A machine-learned model estimated all of the following values to approximate the stated functional; they are not calculations or measurements. Some random noise has been added.

With exchange and correlation described by ML-predicted HSE06, the defect-pair binding energy (all species neutral, positive for attraction) for the nearest-neighbour configuration of one C atom in place of a host As atom and Na at an interstitial site in AlAs (F-43m) is 1.8 eV.
For an overlayer of In(101) on Co2Si-type Ni2Si(210) with C impurities at 4.8e14 cm⁻² at the buried interface (remark: this method has passed no lab check, and failed one on pairs that react), the work of separation (relaxed separated slabs minus the joined interface, per unit area, with the impurity on its preferred side) expected from ML-predicted r2SCAN+rVV10 is 1.7 J/m².
At the ML-predicted HSE06 level, the pair dissociation energy (energy needed to split the neutral pair into isolated neutral defects) for hexagonal La2O3 containing In substituting for La and H occupying one O site as nearest neighbours is 0.16 eV.
Property: pair stabilization energy (energy saved by combining two neutral defects into a neutral complex); system: Sb at a site normally held by O directly beside interstitial Nb in Y2O3 (Ia-3); ML-predicted HSE06 value: about 3.96 eV.
The pairing energy (isolated neutral defects minus neutral pair, positive if bound) for an interstitial Fe atom directly beside substitutional La on the Ge site in germanium, according to ML-predicted HSE06, is 2.55 eV.
Going by ML-predicted HSE06, the interstitial-to-cluster binding energy for the complex formed when the Hf interstitial joins a vacancy decorated with one S on adjacent substitutional sites in germanium (remark: all defects neutral) should be about 3.4 eV.
